At the ML-r²SCAN level, Ta2AgZn in Fm-3m, cubic (remark: probably metallic, and in good metals electrons carry most of the heat) shows a minimum lattice thermal conductivity of 0.66 W/(m K).
At the ML-r2SCAN+U level, Ba2Mn(PO4)2 in P21/c, monoclinic shows a minimum lattice thermal conductivity of 0.9 W/(m K).
At the ML-r²SCAN level, NiHf2Zr3 in P-62m, hexagonal (remark: probably metallic, and in good metals electrons carry most of the heat) shows a minimum lattice thermal conductivity of 0.64 W/(m K).
At the ML-r2SCAN+rVV10 level, BeSnS3 in P-31m, trigonal shows a minimum lattice thermal conductivity of 0.73 W/(m K).
According to ML-r²SCAN, Ca3Y6Ti3Al3ZnRh3 in F-43m (remark: probably metallic, and in good metals electrons carry most of the heat) has a minimum lattice thermal conductivity of 0.68 W/(m K).
According to ML-r²SCAN, Y3Sc3B2Te2O18 in P-3, trigonal has a minimum lattice thermal conductivity of 1.6 W/(m K).
According to ML-r²SCAN, Mg5Zn in Amm2, orthorhombic (remark: probably metallic, and in good metals electrons carry most of the heat) has a minimum lattice thermal conductivity of 0.81 W/(m K).
At the ML-r2SCAN+rVV10 level, Hf3TiS8 in R-3m, rhombohedral shows a minimum lattice thermal conductivity of 0.53 W/(m K).
At the ML-r²SCAN level, Pt3MnNi4 in Pmmm, orthorhombic (remark: probably metallic, and in good metals electrons carry most of the heat) shows a minimum lattice thermal conductivity of 1.0 W/(m K).
According to ML-r²SCAN, Sr3Nb6Al9Cu6Re2 in Cmcm, orthorhombic (remark: probably metallic, and in good metals electrons carry most of the heat) has a minimum lattice thermal conductivity of 0.9 W/(m K).
At the ML-r²SCAN level, YHf2Ni9 in R-3m (remark: probably metallic, and in good metals electrons carry most of the heat) shows a minimum lattice thermal conductivity of 1.1 W/(m K).
At the ML-r²SCAN level, BeFeCo2Te8 in P2/m (remark: probably metallic, and in good metals electrons carry most of the heat) shows a minimum lattice thermal conductivity of 0.58 W/(m K).